Machine-learning estimates, not calculations

{"compound": "hexagonal BN", "system": "B_N-F_i pair", "method": "estimated HSE06", "binding energy (positive if they attract) (B_N(0) + F_i(+1) → B_N–F_i(+1)) [eV]": 3.08}
{"compound": "HfSiO4", "space_group": "I41/amd", "system": "F on the O sublattice with the Ag_Si substitutional defect as its nearest neighbour", "method": "estimated HSE06", "binding energy of the complex formed via Ag_Si(+1) + F_O(+1) → Ag_Si–F_O(+2) [eV]": 0.68}
{"compound": "antiferrodistortive SrTiO3", "system": "nearest-neighbor pair of a C_i interstitial and substitutional hafnium on the strontium sublattice", "method": "ML-estimated HSE06", "remark": "shallow levels aren't counted", "+6/+4 level, VBM-referenced [eV]": 1.96}
{"compound": "wurtzite GaN", "space_group": "P63mc", "system": "complex of substitutional C on the N sublattice and a N interstitial", "method": "surrogate HSE06", "remark": "shallow levels aren't counted", "energy of the +4/+3 transition above the valence band top [eV]": 0.33}
{"compound": "Hf0.5Zr0.5O2 in hafnia's polar orthorhombic form, with Hf and Zr in alternate (001) planes", "system": "complex of a Ge_Zr substitution and an O_i interstitial", "method": "ML-estimated HSE06", "E_B (neutral) [eV]": 0.52}
{"compound": "rock-salt MgO", "system": "0 state of interstitial N atoms", "method": "ML-HSE06", "migration energy [eV]": 1.71}
{"compound": "C", "space_group": "Fd-3m", "system": "Mg on C's site next to interstitial vanadium (V, which isn't a vacancy)", "method": "surrogate HSE06", "E_bind for neutral pair from neutral constituents (positive if bound) [eV]": 6.53}
{"compound": "4H-SiC", "space_group": "P63mc", "system": "1NN complex of one Be atom in place of a host C atom with a single Cr atom replacing Si", "method": "surrogate HSE06", "equilibrium binding energy at the valence band's top [eV]": 1.53}